Neural-network predictions for possibly hypothetical materials.

We ran an ML model of a dielectric-dependent hybrid with spin–orbit coupling on the Sr0.5Pb0.5TiO3/PbTi0.25Ge0.75O3 heterojunction (substrate: SrTiO3(001)) (remark: this method failed a lab check) and found that its electron barrier from the first layer into the second is -0.04 eV.

We ran ML-r²SCAN+rVV10 on amorphous Mg65Si17Ge10Ta8 oxide (remark: a learned potential made the glass) and found that its Young's modulus is 114 GPa.

When Sc2Pt on InAlP2(001) is calculated with ML-r²SCAN with HSE06 band edges (remark: this method failed a lab check), the electron barrier is 0.83 eV.

When Fddd TiSi2(111) on I4/mmm Ba2PbO4(112) is calculated with ML-r²SCAN+rVV10 (remark: this method failed a lab check), the work of separation is 2.56 J/m².

We ran ML-r2SCAN on triclinic Mn4Co2CaO12 (No. 1) and found that its predicted band gap is 1.52 eV.

We ran an ML model of a learned potential on amorphous SbTeSe (atomic ratio Sb:Te:Se = 18:74:8) and found that its density is 5.92 g/cm³.

When a (010) slab of orthorhombic IrV5 (No. 65) is calculated with ML-RPBE, the adsorption energy of H by RPBE is -0.90 eV.

We ran ML-HSE06 on rhombohedral Pt4SrP6 (No. 148) and found that its predicted band gap is 0.91 eV.

We ran ML-r2SCAN on orthorhombic Al3Hf2 (No. 59) and found that its phonon-limited resistivity at 300 K is 26.6 μΩ cm.

We ran ML-r²SCAN+rVV10 on monoclinic TiCeBa2O6 (No. 12) and found that its mean lattice thermal conductivity with one isotope of each element at 300 K by the Boltzmann equation in r2SCAN is 2.10 W/(m K).

When Co(110) [Fm-3m] deposited on SrCO3(100) [Pnma] is calculated with ML-r²SCAN+rVV10 with HSE06 band edges (remark: this method failed a lab check), the electron barrier is 2.54 eV.

We ran ML-r²SCAN+rVV10 with HSE06 band edges on the ZnS(110) [F-43m]/SrS(100) [Fm-3m] heterojunction and found that its valence offset (film less substrate) is -0.08 eV.

We ran ML-HSE06 with spin–orbit coupling on the Zn0.6875Mg0.3125S0.625Te0.375/Al0.75Ga0.25As0.875P0.125 heterojunction (substrate: Si0.40625Ge0.59375(001)) (remark: this method failed a lab check) and found that its electron barrier from the first layer into the second is 0.00 eV.

When monoclinic Ag2CaSiSe2S2 (No. 5) is calculated with ML-HSE06, the electronic permittivity is 5.81.

When hexagonal Ga12PbO19 (No. 194) is calculated with ML-r2SCAN, the shear modulus is 83 GPa.

When trigonal TiMgSb2F12 (No. 143) is calculated with ML-r2SCAN, the electronic permittivity by r2SCAN is 2.55.

We ran ML-r²SCAN+rVV10 with HSE06 band edges on the InAs(110) [F-43m]/RbHoSe2(0001) [R-3m] heterojunction (remark: 4f levels left out) and found that its valence offset (film less substrate) is -0.79 eV.

When LaNiIr2 (Cmcm) is calculated with ML-r2SCAN, the plasma frequency is 3.20 eV.

When CaHBr(001) [P4/nmm]/Ta4AlC3(0001) [P63/mmc] is calculated with ML-r²SCAN+rVV10 (remark: this method failed a lab check), the work of separation is 0.78 J/m².

We ran ML-PBEsol on rhombohedral Zr3C (No. 160) and found that its shear modulus is 49.1 GPa.

We ran ML-r2SCAN on triclinic CoCa2Ge2At4H6 (No. 2) and found that its static dielectric constant is 16.2.

We ran ML-r²SCAN with HSE06 band edges on a MgIn/ZnO(0001) Schottky contact (remark: this method failed a lab check) and found that its electron barrier is -0.26 eV.

When Fm-3m Pt(100) on Fd-3m C(111) is calculated with ML-r²SCAN+rVV10 with HSE06 band edges (remark: this method failed a lab check), the electron barrier is 4.32 eV.

When rhombohedral Ca2AgSbCl8 (No. 161) is calculated with ML-r²SCAN+rVV10, the hole mass is 4.2 m_e.

When a (021) slab of monoclinic Mo8Zr3HfO32 (No. 5) is calculated with ML-r2SCAN, the surface energy is 0.66 J/m².

When a (021) slab of monoclinic LaAl3Te8Au4 (No. 6) (from the bulk band edges) is calculated with ML-HSE06, the ionization energy is 5.40 eV.

We ran ML-r2SCAN on the (02-21) surface of LiY2Zn2AgSn2 (R3m) and found that its surface energy is 1.05 J/m².

When Bi(01-12) [R-3m]/HfTe5(010) [Cmcm] is calculated with ML-r²SCAN+rVV10 (remark: this method failed a lab check), the work of separation is 0.29 J/m².

When WB on 6H-SiC(0001) is calculated with ML-r2SCAN, the interface energy is 2.39 J/m².

When bilayer ZrTeS is calculated with ML-r²SCAN+rVV10 (remark: this method failed a lab check), the work of separation is 0.283 J/m².

When Pnma MoO3(100) on Fd-3m Si(100) is calculated with ML-r²SCAN+rVV10 with HSE06 band edges, the valence offset (film less substrate) is -2.39 eV.

We ran ML-r2SCAN on triclinic Ca4P6O19 (No. 2) and found that its static dielectric constant is 8.8.